Surrogate-model predictions

{"formula": "CuAl(001) [C2/m]/KF(100) [Fm-3m] stack", "xc": "ML-r²SCAN+rVV10", "remark": "this method failed a lab check: work of separation", "ideal work of separation (W_sep) [J/m2]": 0.56}
{"formula": "Sb2Te2Se(0001) [R-3m]/KBrO3(11-20) [R3m] stack", "xc": "ML-r²SCAN+rVV10", "ideal work of separation (W_sep) [J/m2]": 0.22}